Machine-learned estimates follow: all values approximate what the named method would give, and none is a calculation or measurement. Some random noise has been added.

In this work, the total binding energy (energy released on assembling the neutral cluster from isolated neutral defects) for the vacancy-dopant cluster Se2V in Ge at the surrogate HSE06 level is about 4.2 eV.
Note that the surrogate HSE06 pair dissociation energy (energy needed to split the neutral pair into isolated neutral defects) for an adsorbed W atom paired with the Cu adatom at nearest-neighbour distance in monolayer MoTe2 is 1.0 eV.
The surrogate HSE06 prediction for the trapping energy (energy released when the neutral cluster binds one more neutral interstitial) of one Au atom in an interstitial position trapped by a vacancy whose nearest neighbours include two Si in germanium is 5.2 eV.
This section concerns the interface between Au(111) and corundum-type Ga2O3(11-20) containing F at 1/3 monolayer coverage (remark: not checked against measurements), whose relaxed separation energy per unit area in surrogate r2SCAN is about 0.90 J/m2.
As for an empty Hf lattice site and Ge occupying one Hf site side by side in HfZrO4, the complex binding energy (sum of the two neutral formation energies minus that of the neutral pair) with surrogate HSE06 comes out at 0.20 eV.
Estimated interface segregation energy for a single Zr interstitial sitting between the ScGe film and the Si(110) surface (remark: an idealized interface) (surrogate r2SCAN): about -2.1 eV.
Next is a defect pair in AlAs with a single Li interstitial next to a single O atom replacing As, where surrogate HSE06 puts the neutral binding energy (referenced to the two isolated neutral defects, positive if pairing is favoured) at 0.4 eV.
At the surrogate HSE06 level, the binding energy of the added interstitial for an extra Ru atom between lattice sites added to a cluster of one N substituted next to a vacancy in Si (Fd-3m) (remark: all defects neutral) is 3.8 eV.
With surrogate HSE06, the defect binding energy (pair and separate parts all uncharged, positive means bound) for a defect pair in bixbyite Sc2O3 with the Br_O substitutional defect next to a single Ga atom replacing Sc is 1.45 eV.
Surrogate r2SCAN predicts the interfacial segregation energy (energy at the preferred interface site, taking the semiconductor interior as zero) for the ErAu/SiGe(110) interface with B at a site normally held by Si (remark: an idealized interface) to be -0.3 eV.
This section concerns an interstitial Co atom and substitutional Y on the Si site on neighbouring sites in SiGe, ordered as zinc blende (the real alloy is random), whose binding energy (energy released when two neutral defects form a neutral pair) in surrogate HSE06 is 2.1 eV.
If surrogate HSE06 is used for the nearest-neighbour pair of the N-on-O substitution and a single In atom replacing Sn in SnO2 (P42/mnm), the resulting neutral-pair binding energy (positive when the pair is more stable than its separate neutral parts) is -0.18 eV.
The surrogate r2SCAN prediction for the segregation energy (best interface site versus semiconductor bulk, negative values favour pile-up) of a substitutional Ga atom at the buried interface of Cd (hcp)-covered Ge(001) (remark: an idealized interface) is -0.3 eV.
Applied to N occupying one Si site at the Rh2Si/Si(111) interface (remark: an idealized interface), surrogate r2SCAN gives the dopant segregation energy as about -1.91 eV.
For reference, the surrogate HSE06 binding energy (separated minus paired, all defects neutral) for the 1NN complex of Zr substituting for Si with substitutional Fe on the Si site in Si is about 1.78 eV.
